Surrogate-model predictions.

ML-r2SCAN+U+rVV10 run on LiCaPCl6 [P-31c] finished: mean electron mass = 1.97 electron masses
ML-r2SCAN+U run on Ca3In2Mo2O12 [C2] finished: mean electron mass = 2.56 electron masses
ML-r2SCAN run on EuCu2SiS4 [I-42m] finished: mean electron mass = 0.48 electron masses
ML-r2SCAN+rVV10 run on GaRe4Ge2H4Br3 [C2/c] finished: mean electron mass = 1.41 electron masses